A fitted model's guesses for known or invented materials (not simulated directly):

[ML-r²SCAN+rVV10] monoclinic PbSn3Nb4O12F4 (space group P2/c): hole mass = 2.1 m_e
[ML-GW (G₀W₀@HSE06)] tetragonal AgNbO3 (space group P4mm): predicted band gap = 3.2 eV
[ML-r2SCAN] monoclinic C9H13NO4 (space group P21): mean electron mass = 8 m_e
[ML-r²SCAN+rVV10] CaCdSbF (space group P4/nmm): bulk modulus = 53 GPa
[ML-r²SCAN+rVV10] rhombohedral Ti3TaS8 (space group R-3m): bulk modulus = 41 GPa
[ML-r²SCAN+rVV10] a-Al0.61Ti0.2La0.19O1.6 (remark: a learned potential made the glass): formation energy = -3.4 eV/atom
[ML-r2SCAN] Ca2AgRuO6 (space group Pmmn): predicted band gap = 0.0 eV
[ML-HSE06 with spin-orbit coupling where it matters, over all directions] trigonal Sr10O(PO4)6 (space group P3): mean electron mass = 0.6 m_e
[ML-r2SCAN] BaSiO3 (space group P-1), neutral Ba vacancy, Ba-rich: defect formation energy = 10.6 eV
[ML-r²SCAN+rVV10] monoclinic Be3SnTe4 (space group Pm): predicted band gap = 0.4 eV
[ML-r²SCAN+rVV10] silicon carbide (110) (F-43m) with an iridium(100) overlayer (remark: this method failed a lab check): work of separation = 4.7 J/m²
[ML-r2SCAN] tetragonal Ca2MnIr4Ga3 (space group P-4m2): predicted band gap = 0.0 eV
[ML-r2SCAN] monoclinic Au2GaNi (space group Cm): predicted band gap = 0.0 eV
[ML-r2SCAN] tetragonal LaCoN (space group P42/mmc): predicted band gap = 0.0 eV
[ML-r2SCAN] monoclinic RbCuCl3 (space group P21/c): mean electron mass = 15 m_e
[ML-r2SCAN] SrMg2Si2 (space group I4/mmm), (101) surface: surface energy = 0.9 J/m2
[ML-r2SCAN] Sr3Fe on amorphous HfSiO4 (remark: a learned potential made the glass): unrelaxed work of separation = 2.6 J/m²
[an ML model of a learned potential] amorphous Sr39Si31Ta30 oxide: density = 5.0 g/cm³
[an ML model of a dielectric-dependent hybrid with spin–orbit coupling] AgNbO3/AgSbO3 on GdScO3(001) (remark: this method failed a lab check): electron barrier from the first layer into the second = -1.3 eV
[an ML model of the study of a defect (r²SCAN, against HSE06's band edges, with one trapped carrier's self-interaction removed)] monoclinic LiBe2InTe4 (space group Pc), Sb dopant on a Be site (remark: further charges may be stable): defect's formation energy in mid-gap, under the growth that favours it = 1.5 eV
[ML-r2SCAN] bcc Ga (space group Im-3m), dilute Ru solute: heat of solution from its element = -0.7 eV
[ML-r²SCAN+U] triclinic Bi2CuVO7 (space group P-1): bulk modulus = 69 GPa
[ML-r²SCAN+rVV10 with HSE06 band edges] film of KTbS2(10-14) on CdZnTe2(100) [zincblende (110)] (remark: 4f levels left out): valence offset (film less substrate) = -1.2 eV
[ML-r2SCAN] orthorhombic F12Sb3In (space group Fmmm): predicted band gap = 4.4 eV
[ML-r2SCAN] (111) orthorhombic ScFe2GeC surface (space group Cmcm): adsorption energy of H by r2SCAN = -0.9 eV
[ML-r²SCAN+rVV10 with HSE06 band edges] film of indium arsenide (110) on tantalum(V) nitride (110): valence offset (film less substrate) = 1.2 eV
[ML-r²SCAN with HSE06 band edges] monoclinic Sr2InTaO6 (space group C2/m), Sb dopant on a Ta site (remark: further charges may be stable): transition level above valence band (0/-1) = 4.7 eV
[ML-HSE06] chalcopyrite In0.5Ga0.5Sb, Ge dopant on a Sb site (remark: further charges may be stable): transition level above valence band (0/-1) = 0.0 eV
[ML-r²SCAN with HSE06 band edges] AlGaSb2(001) covered by scandium dihydride (remark: this method failed a lab check): electron barrier = 0.3 eV
[ML-r²SCAN+rVV10] (0001) trigonal NaI surface (space group P-3m1): ionization energy = 6.8 eV
[ML-r²SCAN+rVV10] RbO(011) with a potassium manganese fluoride (110) overlayer (remark: this method failed a lab check): work of separation = 0.4 J/m²
[ML-r2SCAN] monoclinic LiB3Te2S2 (space group C2): mean lattice thermal conductivity with one isotope of each element at 300 K by the Boltzmann equation in r2SCAN = 11 W/(m K)